Surrogate-model predictions

estimated HSE06 gives Ba on Al's site next to Mg on Al's site in wurtzite AlN (remark: shallow levels aren't counted) a 0/-1 thermodynamic level (from VBM) of 1.47 eV.